The numbers that follow are not calculations or measurements: all are machine-learned estimates of what the specified method would give. Some random noise has been added.

Based on ML-predicted r2SCAN, the work of adhesion (energy per area to part the interface into relaxed surfaces, leaving the impurity where the energy is lower) for W(110) deposited over Cl impurities at 1.2e15 cm⁻² on Y2SiO5(-111) (X2 oxyorthosilicate structure) (remark: not checked against measurements) is estimated at 0.6 J/m2.
In ML-predicted HSE06, the pair stabilization energy (energy saved by combining two neutral defects into a neutral complex) associated with the first-neighbour pair formed by a single H interstitial and the Al_Ge substitutional defect in Ge (Fd-3m) is 1.1 eV.
[ML-predicted r2SCAN] The impurity-modified work of separation for the interface between Mg(0001) and B-ended MgB2(0001) (aluminium diboride structure) containing Mn impurities at 8.8e14 cm⁻² (remark: not checked against measurements) is 2.9 J/m2.
Within ML-predicted r2SCAN, the relaxed separation energy per unit area for the Bi(0001)/LaB6(111) (calcium hexaboride structure) boundary decorated with 6.7e14 F atoms per square centimetre (remark: not checked against measurements) comes to about 0.3 J/m².
We consider a single Se atom replacing Ge and one Ca atom in place of a host Ge atom side by side in Ge, for which the ML-predicted HSE06 defect-pair binding energy (all species neutral, positive for attraction) is 2.62 eV.
According to ML-predicted HSE06, the neutral-pair binding energy (positive when the pair is more stable than its separate neutral parts) for the 1NN complex of a vacant Ga site with the Mn_Ga substitutional defect in Ga2O3 (C2/m) equals 2.3 eV.
For a pair of adjacent defects in germanium comprising a substitutional Ni atom and substitutional Ga, the ML-predicted HSE06 neutral binding energy (referenced to the two isolated neutral defects, positive if pairing is favoured) is about 0.2 eV.
What does ML-predicted HSE06 give for the binding energy (drop in energy from two distant neutral defects to one neutral pair) of In on the Si sublattice directly beside Al substituting for Si in Si (Fd-3m)? 0.4 eV.
ML-predicted HSE06 | Ge containing an extra vanadium atom between lattice sites attached to a vacancy with two Be on neighbouring lattice sites | incremental binding energy (separate cluster and interstitial minus the combined complex, all neutral) | 2.8 eV
The table lists the ML-predicted r2SCAN bulk-to-interface transfer energy (dopant energy at the best interface site minus that in the semiconductor) for one Zn atom in an interstitial position at the buried interface of Pd2Ge (Fe2P type)-covered Si(111) (remark: an idealized interface) as -2.1 eV.
In ML-predicted HSE06, the neutral complex binding energy associated with a single Nb atom replacing Ge with an interstitial W atom as its nearest neighbour in germanium is about 2.1 eV.
Entry for α-cristobalite-type SiO2(101) covered first with H at 0.42 monolayer coverage and then with Pt(001) (remark: this method failed a lab check: a work of adhesion's change between two substrates): ML-predicted r2SCAN+rVV10 film-substrate work of separation (including relaxation, with the impurity remaining on the surface where it is more stable) = 0.44 J/m2.
Using ML-predicted r2SCAN+rVV10, we find that the relaxed work of adhesion for VC(001) (rock salt structure) coated with Sn(100), with 5.2 atoms of Cl per square nanometre at the boundary (remark: this method has passed no lab check, and failed one on pairs that react) is about 0.8 J/m2.
